Rough figures, taken from calculations and perturbed at random

| Crystal | Space group | System | Theory | Remark | Result |
|---|---|---|---|---|---|
| diamond cubic Si | - | Vac_Si-Liᵢ associate | approximate HSE | the atom fills the vacancy | (+1/0) charge transition level above the VBM 0.3 eV |
| baddeleyite-type HfO₂ | - | S_O-Ta_Hf associate | approximate HSE | a level of S_O–Ta_Hf may be missing | complex binding energy for (S_O-Ta_Hf)× from S_O× + Ta_Hf× (isolated defects minus complex) 0.52 eV |
| alpha-Al2O3 | R-3c | C on O's site next to a vacancy of O | approximate HSE | the host may rearrange around C_O–v_O(-2); the host may rearrange around C_O–v_O(-3); a lower state of C_O–v_O(-3) may be missing | (-2/-3) charge transition level above the VBM 7.93 eV |
| wurtzite AlN | - | Li_Al-Zn_Al associate | approximate HSE | - | complex binding energy for (Li_Al-Zn_Al)′′ from Li_Al′ + Zn_Al′ (isolated defects minus complex) -0.3 eV |
| 4H-SiC | P63mc | P on Si's site next to vanadium (V, which isn't a vacancy) on Si's site | approximate HSE | - | complex binding energy for neutral pair from neutral constituents (isolated defects minus complex) 2.08 eV |
| ordered Hf₀.₅Zr₀.₅O₂ | No. 7 | F_O-Ta_Hf associate, ordered alloy structure | approximate HSE | some electrons of Ta_Hf(-3) may be the host's own | complex binding energy for (F_O-Ta_Hf)′′ from F_O• + Ta_Hf′′′ (isolated defects minus complex) 0.34 eV |
| GaInO₄Zn | No. 10 | N_O-Fᵢ associate, ordered alloy structure | approximate HSE | N_O–F_i(0) can rearrange into a lower defect; the host may rearrange around N_O–F_i(0); N_O–F_i can rearrange into a lower defect; F_i can rearrange into a lower defect | complex binding energy for neutral pair from neutral constituents (isolated defects minus complex) 1.24 eV |
| wurtzite GaN | P63mc | Al on Ga's site next to As on N's site | approximate HSE | - | complex binding energy for neutral pair from neutral constituents (isolated defects minus complex) -0.03 eV |
| zinc-blende AsGa | - | Mg_Ga-Mg_Ga associate | approximate HSE | - | complex binding energy for Fermi level in the middle of the gap (isolated defects minus complex) -0.27 eV |
| wurtzite OZn | - | Li_Zn-Vac_Zn associate | approximate HSE | Li_Zn probably holds its hole too weakly here | complex binding energy for (Li_Zn-Vac_Zn)′ from Li_Zn′ + Vac_Zn× (isolated defects minus complex) 0.75 eV |
| zircon-type HfO₄Si | - | Ti_Hf-Hᵢ associate | approximate HSE | - | complex binding energy for Fermi level at the valence band maximum (isolated defects minus complex) 0.03 eV |
| 2H-Se₂W | - | O_Se-Vac_Se associate | approximate HSE | - | complex binding energy for Fermi level in the middle of the gap (isolated defects minus complex) 0.38 eV |
| Si3N4 | P63/m | vanadium migration by the interstitial mechanism, β-phase, charge +2, unpaired electrons: 3 | approximate HSE | - | migration energy barrier along the [0 0 1] direction 1.16 eV |
| alpha-quartz O₂Si | - | As_Si-N_O associate | approximate HSE | the host may rearrange around As_Si–N_O(-2) | complex binding energy for (As_Si-N_O)′′ from As_Si′ + N_O′ (isolated defects minus complex) -0.47 eV |
| ZnS | F-43m | W migration by the interstitial mechanism, zinc-blende, charge 0 | approximate r²SCAN | The program warned of excitonic_instability at the lowest form or on the highest hop, so an electronic state may not be the lowest; At the highest saddle the closed shell isn't the lowest electronic state; If the spin changes on the way, to 4 unpaired electrons, the barrier in r2SCAN could be as low as 0.61 eV; If the spin changes on the way, to 4 unpaired electrons, the barrier in HSE06 could be as low as 0.64 eV; If the spin changes on the way, to 2 unpaired electrons, the barrier in r2SCAN in the smaller cell could be as low as 0.98 eV | E_m (3D) 1.68 eV |